Rough figures, taken from calculations and perturbed at random.

The change in the band offsets of In0.25Ga0.75As relative to GaAs that approximate r2SCAN assigns to Al substituting for Ga or In at the In0.25Ga0.75As/GaAs(001) interface (0.78×10¹⁴ atoms/cm²) is 0.00 eV.
Based on approximate PBE0, the binding energy (energy cost of separating the pair) for Ta_{Hf}^{+} + H_{i}^{+} → (Ta_{Hf}–H_{i})^{2+} for Ta on Hf's site next to interstitial H in monoclinic HfO2 (P21/c) is estimated at -0.12 eV.
Estimated migration barrier in all three dimensions for the Sc–vacancy pair moving on the Cd sublattice in zinc-blende CdTe (singly negative) (approximate r2SCAN): 1.2 eV.
Method: approximate r2SCAN+rVV10 with HSE06 band edges; property: VBM of As2Te3 relative to LaSeF; structure: monoclinic As2Te3(001) on hexagonal LaSeF(0001); value: about 0.24 eV.
For the (2+/4+) CTL below the CBM of a vacancy of O next to a vacancy of O in theta-Al2O3 (C2/m) (remark: v_O–v_O(+4) has rearranged away from the named sites; v_O–v_O(+4) may not be converged), approximate HSE06 yields about 3.37 eV.
In the approximate r2SCAN description of the Pd–vacancy pair moving on the Au sublattice in fcc Au, the binding energy of the solute-vacancy pair (positive when bound) is about -0.1 eV.
Note on N on O's site next to interstitial H in cubic Y2O3 (Ia-3): binding energy (energy cost of separating the pair) for neutral defects with approximate HSE06 is about 4.53 eV.
The approximate r2SCAN number for the upper limit on E_mig for 3D diffusion of Ag_{i} diffusion in ordered crystalline GaInO4Zn (singly positive) is about 3.51 eV.
For the Ca–vacancy pair moving on the Y sublattice in bixbyite O3Y2 (net charge -4) (remark: The guest and the vacancy have formal charges of one sign, so they may repel, and be kept together only by the definition), the migration barrier in all three dimensions expected from approximate HSE06 is about 2.53 eV.
The approximate HSE06 number for the binding energy (energy cost of separating the pair) for neutral defects of a H–H defect pair (H_{i}–H_{i}) in GaInO4Zn (#10, compositionally ordered alloy) is about -0.45 eV.
